Ca2Pt3Al in Cmmm was studied in ML-DFT-r2SCAN, where its unscreened Drude plasma frequency ħω_p equals 4.98 eV.

trigonal Sr3Ni2PuO9 in P-3m1 was studied in ML-r²SCAN+U, where its dielectric loss factor ε″ at 633 nm wavelength equals 3.2.